Q: What does ML-r²SCAN give for monoclinic Ca2PdAu (No. 11)?
A: The absorption of a small sphere in water (700 to 1350 nm) is 7.3 μm²/μm³.

Task: estimate the ML-r²SCAN result for hexagonal AuTaS2 (No. 187).
Answer: absorption of a small sphere in water (700 to 1350 nm) 2.4 μm²/μm³

Task: estimate the ML-r²SCAN result for triclinic Ga3Fe12Te5Rh18Au2 (No. 1).
Answer: absorption of a small sphere in water (700 to 1350 nm) 3.9 μm²/μm³

Task: estimate the ML-r²SCAN result for rhombohedral Mg7In2Ru4Pt7 (No. 146).
Answer: absorption of a small sphere in water (700 to 1350 nm) 4.1 μm²/μm³